Neural-network predictions for known or invented materials

BaTe (100) on a NaLuS2 (10-14) substrate by ML-r2SCAN+rVV10 (remark: this method failed a lab check) -> work of separation 0.5 J/m²
Al5 Pd2 Zr1 [I4/mmm], Vac_Pd⁰, Pd-rich by ML-r²SCAN -> formation enthalpy 2.2 eV
melt-quenched amorphous S-As-Sb (24 at.% As and 17 at.% Sb, balance S) by ML-r2SCAN+D3 (remark: a learned potential made the glass) -> formation energy -0.1 eV atom⁻¹
Y3InRu2O4 [P212121], (100) surface by ML-RPBE -> energy of chlorine adsorption with the revised Perdew–Burke–Ernzerhof (RPBE) functional -2.0 eV
F-43m ZnS(110) on P21/c BaBiO3(010) by ML-r2SCAN+rVV10 with HSE06 band edges -> barrier height for holes going from ZnS to BaBiO3 -0.5 eV
amorphous Hf0.7B0.3O1.85 on GaN by ML-r2SCAN with hybrid band edges (remark: a learned potential made the glass; this method failed a lab check) -> barrier height for electrons going from GaN to Hf0.7B0.3O1.85 2.4 eV
Al3 Ba2 Mg6 [P-62m] by ML-r²SCAN -> G 17 GPa
Co5 Cr1 [Cmmm] by ML-r²SCAN -> E_form 0.1 eV atom⁻¹